Machine-learning estimates, not calculations

At the estimated HSE06 hybrid DFT level, vanadium migration by the interstitial mechanism in Ge (Fd-3m) (diamond-cubic, charge 0) shows a migration barrier of 0.92 eV.

At the ML-predicted r2SCAN meta-GGA level, As migration by the vacancy mechanism in CaF2 (Fm-3m) (fluorite-type, on Ca's site, paired with a vacancy of Ca, charge +1) shows a migration barrier of 2.39 eV.

According to ML-estimated r2SCAN meta-GGA, $\mathrm{v_{Si}}$-mediated $\mathrm{Sr_{Si}}$ diffusion in 3C-SiC (F$\bar{4}$3m) (q = +2) has a migration barrier of 4.92 eV.

According to estimated r2SCAN meta-GGA, indium hopping between interstitial positions in rhombohedral LiTaO$_3$ (R3c) (q = +3) has a migration barrier of 2.11 eV.

At the ML-estimated HSE06 hybrid DFT level, As migration by the vacancy mechanism in HfSiO4 (I41/amd) (zircon-type, on O's site, paired with a vacancy of O, charge +1) shows a migration barrier of 2.88 eV.

At the ML-r2SCAN meta-GGA level, silicon hopping between interstitial positions in rhombohedral LaAlO$_3$ (R$\bar{3}$c) (q = +2) shows a migration barrier of 1.62 eV.

According to ML-predicted HSE06 hybrid DFT, $\mathrm{v_{Cd}}$-mediated $\mathrm{Hf_{Cd}}$ diffusion in zinc blende CdTe (F$\bar{4}$3m) (q = -2) has a migration barrier of 1.38 eV.

According to surrogate HSE06 hybrid DFT, $\mathrm{v_{Al}}$-mediated $\mathrm{Fe_{Al}}$ diffusion in corundum Al$_2$O$_3$ (R$\bar{3}$c) (q = -4) has a migration barrier of 2.41 eV.

At the estimated HSE06 hybrid DFT level, N migration by the vacancy mechanism in GaP (F-43m) (zinc-blende, on P's site, paired with a vacancy of P, charge -3) shows a migration barrier of 2.83 eV.

According to ML-predicted r2SCAN meta-GGA, In migration by the interstitial mechanism in HfO2 (P21/c) (monoclinic, charge +3) has a migration barrier of 2.35 eV.

According to surrogate r2SCAN meta-GGA, nitrogen hopping between interstitial positions in tetragonal SnO (P4/nmm) (q = +1) has a migration barrier of 1.25 eV.

According to ML-estimated r2SCAN meta-GGA, argon hopping between interstitial positions in zinc blende GaSb (F$\bar{4}$3m) (q = 0) has a migration barrier of 0.98 eV.

At the ML-r2SCAN meta-GGA level, chromium hopping between interstitial positions in rutile GeO$_2$ (P4$_2$/mnm) (q = +1) shows a migration barrier of 0.57 eV.

At the estimated HSE06 hybrid DFT level, gold hopping between interstitial positions in hexagonal BN (P6$_3$/mmc) (q = 0) shows a migration barrier of 0.23 eV.

At the ML-predicted r2SCAN meta-GGA level, $\mathrm{v_{Ti}}$-mediated $\mathrm{Fe_{Ti}}$ diffusion in rutile TiO$_2$ (P4$_2$/mnm) (q = -4) shows a migration barrier of 1.73 eV.

According to ML-HSE06 hybrid DFT, tellurium hopping between interstitial positions in diamond-cubic C (Fd$\bar{3}$m) (q = +2) has a migration barrier of 5.89 eV.